Sr2Ir2Pt3 (C2/m) / ML-r²SCAN / rigidity modulus: 53 GPa
Na₄Sc₃AlS₈(0001) slab (R-3m, rhombohedral) / ML-r2SCAN+rVV10 / valence band maximum below the vacuum level: 2.7 eV
Ti8CuAg3 (P4/mmm) / ML-r²SCAN / E_f: -0.1 eV atom⁻¹
non-crystalline Mg₁₂.₃Hf₁₀.₄Ti₉.₂In₆.₆O₆₁.₅ / ML-r²SCAN (remark: a learned potential made the glass) / static relative permittivity: 18
Pb₃V₂O₇ (C2, monoclinic) / ML-r2SCAN+U / effective hole mass: 6 m_0
La₂NdGdO₆ (F-43m, cubic) / ML-r²SCAN / bulk modulus K: 125 GPa
amorphous As22S78 / an ML model of a learned potential / density ρ: 2.5 g/cm³
Ni(111)/SnO2-terminated BaSnO₃(001) (cubic perovskite structure) stack / ML-r2SCAN+rVV10 with HSE06 band edges / n-SBH: 0.0 eV
HgMg₃Se₄ (Pmn2₁, orthorhombic), Mg(Hg), growth conditions giving the lowest defect formation energy / ML-r2SCAN+rVV10 with HSE06 band edges (remark: further charges may be stable) / formation energy with the Fermi level at midgap: -0.1 eV
SrPd4Sb12 (Im-3), (110) surface / ML-r²SCAN / surface energy σ: 0.5 J m⁻²
FeHfVO₆ (P4₂nm, tetragonal) / ML-HSE / ε_∞: 6.4
Ag3Au2In (R32) / ML-r²SCAN / free-carrier plasma frequency: 7.4 eV
4H-SiC(0001) covered by Ti₂Pd₃ / ML-r²SCAN / γ_int: 1.5 J m⁻²
Gd₆SeO₁₂ (R-3, rhombohedral) / ML-HSE / estimated E_g: 3.6 eV
amorphous Ti57Si29Al14 oxynitride with 37% N / ML-r²SCAN (remark: a learned potential made the glass) / formation energy per atom: -2.2 eV atom⁻¹
CaMg₄Ge₆Se₁₃ (P-1, triclinic) / ML-HSE / estimated E_g: 1.7 eV